According to ML-r²SCAN, tetragonal Er₃Ti₂Si₅Ni₆B (I4mm, tetragonal) has a sunlight absorbed by an opaque piece of 45.4 %.

At the ML-r2SCAN shifted to the HSE06 gap+SOC level, trigonal CsNaSeCl₆ (P312, trigonal) shows an onset of direct absorption at 1 per μm of 3.53 eV.

At the ML-r2SCAN+U level, ZnMn3O7 (R-3) (at 300 K) shows a four phonon percent of heat carrying phonons scattering of 4.05.

At the ML-r²SCAN level, monoclinic SrPd₃Ga₉ (C2/m, monoclinic) shows an interband ε2 (0.5 eV) of 95.

At the ML-r2SCAN+rVV10 and r2SCAN level, monoclinic gallium(III) sulfide (Cm, monoclinic) shows a largest harvesting figure of 0.64 GPa.

At the ML-r2SCAN shifted to the HSE06 gap level, orthorhombic Ra₅IrC₂O₆F₁₀ (Pbcn, orthorhombic) shows an onset of direct absorption at 1 per μm of 3.25 eV.

According to ML-r²SCAN, monoclinic HfIrMn₃ (P2₁/m, monoclinic) has a density of 11.7 g/cm³.

According to ML-r²SCAN, monoclinic Li₃ErSi₂Nb₂O₁₂ (Pm, monoclinic) (remark: 4f levels left out) has a predicted band gap with spin-orbit coupling of 3.68 eV.

According to ML-r2SCAN+rVV10, triclinic Mg₅Sn₃Ge₂P₅N₅ (P-1, triclinic) has a predicted band gap with spin-orbit coupling of 1.18 eV.

At the ML-r²SCAN level, rhombohedral Sc₈HC₂Se₃N (R-3m, rhombohedral) shows a formation energy with spin-orbit coupling of -1.38 eV/atom.

At the ML-r2SCAN+rVV10 level, monoclinic Sn₆ITe₃S₂ (C2/m, monoclinic) shows a lowest plasmon of 14.8 eV.

According to ML-r²SCAN, tetragonal CaTiV₂O₈ (I-4m2, tetragonal) has a zero point energy of 74.0 meV/atom.

At the ML-r2SCAN+SOC level, SrCuH3 (Cmc21) shows a conduction spin splitting of 0.1 meV.

According to ML-r2SCAN+rVV10, a thallium(0001) coating on orthorhombic perovskite-structured sodium tantalate (010) (remark: this method failed a lab check) has a work of adhesion (at most twice the metal's surface energy) of 0.410 J/m².

According to ML-r²SCAN, DyMnFeTe2As (C2/m) (at 300 K) has a four phonon percent of heat carrying phonons scattering of 7.7.

According to ML-r²SCAN, EuRhF6 (Fm-3m) has a distance to the next valence band of its spin of 0.000 eV.